Estimates, from a fitted model

ML-estimated volume per atom [Å³ per atom]
triclinic FeTe2H2O8 (P-1) is 11.0
Ho2Se4O11 is 14.6
CuGa3Tm is 17.3
Ni6Ga2Yb3 is 15.1
CdHf5.9Zr0.1O4N2H2 is 12.2
NH4As4O6Cl is 13.1
Ba3H4Cl4O4C4 is 16.6
O7H4HgI2Se3 is 16.1
SrCe(BO3)2 is 12.6
Eu2Re6Se10.92S0.08 is 22
Co2Y2BaO7 is 12.5
Si2Pd is 15.4
CuSr is 31
Fe2YCoO5 is 11.5
CoS2V is 14.5
Co2GdLi3Se6 is 20
H12C5SBr3N is 12.3
W2CuPrO8 is 13.3
V0.96Mn0.04O2 is 10.5
SrLuSi2Fe2O2N5 is 12.8
CdCsB3F12 is 14.5
DyC0.3B0.7O3 is 11.3
Ca3Si0.35Ge0.65O is 21
C2H9B5Ni is 8.7